Surrogate-model predictions (not simulated directly).

* Lu$_2$ONb [R$\bar{3}$m]: ML-r2SCAN meta-GGA Debye temperature 298 K
* Ba$_3$Fe$_2$WO$_9$ [P$\bar{3}$m1]: ML-r2SCAN+U shifted to the HSE06 gap refractive index at 589 nm (across c) 2.30
* BaHgMgP2 [Cmc21]: ML-r2SCAN+rVV10 elastic constant (C66) 36.2 GPa
* Si4Pd3Au [Pmm2]: ML-r2SCAN meta-GGA plasmonic quality −ε1/ε2 at 633 nm 0.10